Learned estimates of DFT results for known or invented materials (not first-principles results).

Ba-Rh-Zn compound BaRhZn₂ (space group No. 63) / ML-r²SCAN / ε_2^inter(1 eV) 27
ZrSc₂Ti₃Zn₂Ir₅ (space group No. 127) / ML-r²SCAN / ε_2^inter(1 eV) 31
ScNbPtAu (space group Amm2) / ML-r²SCAN / ε_2^inter(1 eV) 40
Zr₃NiPdAuGa₃ (space group No. 174) / ML-r²SCAN / ε_2^inter(1 eV) 37
Sc2Al5B4 (space group C2) / ML-r²SCAN / ε_2^inter(1 eV) 29
niobium carbide NbC₃ (space group No. 193) / ML-r²SCAN / ε_2^inter(1 eV) 11
ordered Ba₀.₅Ca₀.₅YGa₂Au₂ (space group No. 6) / ML-r²SCAN / ε_2^inter(1 eV) 30
Cu-Au-In compound Cu₂AuIn₄ (space group No. 166) / ML-r²SCAN / ε_2^inter(1 eV) 38
Sc2Ni4Ga3 (space group Cmce) / ML-r²SCAN / ε_2^inter(1 eV) 38
Ge4Ag3O4Se4 (space group I-42m) / ML-r²SCAN / ε_2^inter(1 eV) 2.1
W4Mg (space group I4/m) / ML-r²SCAN / ε_2^inter(1 eV) 37
yttrium zirconium nitride Y₃ZrN₄ (space group No. 15) / ML-r²SCAN / ε_2^inter(1 eV) 0.9
La3BPt3 (space group I-4m2) / ML-r²SCAN / ε_2^inter(1 eV) 34
Mg2NiCu5 (space group P4/mmm) / ML-r²SCAN / ε_2^inter(1 eV) 24
ordered BaIn₀.₂₅Ga₀.₇₅ (space group No. 25) / ML-r²SCAN / ε_2^inter(1 eV) 17
PdIr5Te8 (space group F-43m) / ML-r²SCAN / ε_2^inter(1 eV) 18